Machine-learning estimates, not calculations

{"formula": "P63/mmc Re(10-10) on P6/mmm SrPd5(10-10)", "xc": "ML-predicted r²SCAN+rVV10", "work of separation [J/m²]": 4.42}
{"formula": "Sr2Ge(001) (Pnma) covered by AlAs(100) (F-43m)", "xc": "ML-predicted r²SCAN+rVV10", "work of separation [J/m²]": 1.49}
{"formula": "NiSb(10-10) (P63/mmc) covered by TaN(10-10) (P-62m)", "xc": "ML-predicted r²SCAN+rVV10", "work of separation [J/m²]": 2.46}
{"formula": "V3B2(201) (P4/mbm) covered by YGe(001) (Cmcm)", "xc": "ML-predicted r²SCAN+rVV10", "work of separation [J/m²]": 2.77}
{"formula": "Fe2B(101) (I4/mcm) covered by Mo2N(100) (I41/amd)", "xc": "ML-predicted r²SCAN+rVV10", "work of separation [J/m²]": 3.77}
{"formula": "Pm-3m TmIn3(111) on R-3m Ca2Pt3O8(0001)", "xc": "ML-predicted r²SCAN+rVV10", "remark": "this method failed a lab check: work of separation", "work of separation [J/m²]": 2.28}
{"formula": "Rb2PtCl6(110) (Fm-3m) covered by BaO(100) (Fm-3m)", "xc": "ML-predicted r²SCAN+rVV10", "work of separation [J/m²]": 0.27}
{"formula": "PbTi3O7(001) (P21/m) covered by HfC(100) (Fm-3m)", "xc": "ML-predicted r²SCAN+rVV10", "remark": "this method failed a lab check: work of separation", "work of separation [J/m²]": 1.75}